Values estimated by a neural network for known or invented materials.

Sr₄Ta₂O₉ (space group P6₃/m), neutral oxygen-site vacancy (VO), μ_O at the O-rich limit
functional: ML-DFT (r2SCAN)
formation energy: 6.3 eV

SmFeGe (space group Pnma), neutral iron-site vacancy (VFe), μ_Fe at the Fe-rich limit
functional: ML-DFT (r2SCAN)
formation energy: 0.6 eV

Cd₂Se₃S (space group P2₁), neutral sulfur-site vacancy (VS), μ_S at the S-rich limit
functional: ML-DFT (r2SCAN)
formation energy: 1.1 eV

Li₂Au₅In (space group I4/mmm), neutral lithium-site vacancy (VLi), μ_Li at the Li-rich limit
functional: ML-DFT (r2SCAN)
formation energy: 1.3 eV

LaZnPd2Al (space group P4/nmm), neutral Pd vacancy, Pd-rich
functional: ML-DFT (r2SCAN)
formation energy: 1.7 eV

Sc₃InS₂ (space group Immm), neutral scandium-site vacancy (VSc), μ_Sc at the Sc-rich limit
functional: ML-r2SCAN+rVV10
formation energy: 2.1 eV

Sr₈Bi₃PtTe₂ (space group P1), neutral tellurium-site vacancy (VTe), μ_Te at the Te-rich limit
functional: ML-r2SCAN+rVV10
formation energy: 4.4 eV

PaSi₂ (space group Cmcm), neutral silicon-site vacancy (VSi), μ_Si at the Si-rich limit
functional: ML-DFT (r2SCAN)
formation energy: 1.3 eV

LiAl3As2Se2 (space group P-4m2), neutral As vacancy, As-rich
functional: ML-DFT (r2SCAN)
formation energy: 4.6 eV

NiNa₃Si₄ (space group P2₁/m), neutral nickel-site vacancy (VNi), μ_Ni at the Ni-rich limit
functional: ML-DFT (r2SCAN)
formation energy: 1.9 eV

Ti₃AlN (space group C2/m), neutral nitrogen-site vacancy (VN), μ_N at the N-rich limit
functional: ML-DFT (r2SCAN)
formation energy: 4.5 eV

Sc₃As₂ (space group R3̄c), neutral arsenic-site vacancy (VAs), μ_As at the As-rich limit
functional: ML-DFT (r2SCAN)
formation energy: 4.4 eV